# Values estimated by a neural network for materials that may not exist (not calculations)

When K2Ti5Ir2O15 (I41md, #109) is calculated with ML-r2SCAN meta-GGA, the saturation magnetic polarisation Js is 0.024 T.
When PdCoO2(01-12)/cubic La2O3(110) is calculated with ML-r2SCAN+rVV10, the interfacial dipole is 1.82 eV.